ML estimates

[ML-r2SCAN+rVV10 and r2SCAN] Ga2Te3 in Cm: mean longitudinal optical phonon energy = 20 meV